Q: What does ML-r2SCAN give for CoNi$_{2}$B$_{2}$N (I4/mmm)?
A: The c$_{V}$(298 K) is 0.509 J/g·K.

Task: estimate the ML-r2SCAN result for SiSn3O8 (Immm).
Answer: vibrational Helmholtz free energy at 1000 K -168 meV per atom

Task: estimate the ML-r2SCAN+rVV10 shifted to the HSE06 gap result for Al4Zn3Te2Se6S (P-1).
Answer: Δn(589 nm) 0.051

Q: What does ML-r2SCAN+rVV10 give for MnTlHSe$_{2}$Br$_{2}$ (Aea2)?
A: The c-axis hole mass m$_{h}$,c is 1.15 m0.

Q: What does ML-r2SCAN+rVV10 give for Tl$_{2}$PbAs$_{2}$S$_{6}$ (P$\bar{3}$)?
A: The valence-band hole effective mass within the ab plane is 1.31 m0.

Task: estimate the ML-r2SCAN result for Y$_{6}$Fe$_{5}$Mg (Cmmm).
Answer: DOS at the Fermi level 0.92 per eV per atom

Q: What does ML-r2SCAN+rVV10 give for BaZrP$_{2}$ (R$\bar{3}$m)?
A: The figure of merit ρ$_{0λ}$ is 86 ×10⁻¹⁶ Ω m².

Task: estimate the ML-r2SCAN result for Gd3Ag2Rb3 (P-62m).
Answer: unsigned degree of spin polarisation at E$_{F}$ 1.4 %

Q: What does ML-r2SCAN give for CoIr$_{2}$B$_{2}$C (I4/mmm)?
A: The spectral reflectance R(λ) at 650 nm is 57.7 %.

Task: estimate the ML-r2SCAN result for LaScIr$_{2}$H$_{2}$N$_{2}$ (P4mm).
Answer: reflectivity at the bottom of the spectral dip 34.0 %

Q: What does ML-r2SCAN+rVV10 shifted to the HSE06 gap give for C$_{2}$H$_{8}$MnMoN$_{2}$O$_{4}$ (P2$_{1}$/c)?
A: The Abbe number is 26.4.

Q: What does ML-r2SCAN+rVV10 give for YLiPoS (R$\bar{3}$m)?
A: The electron effective mass for density of states calculations is 1.68 m0.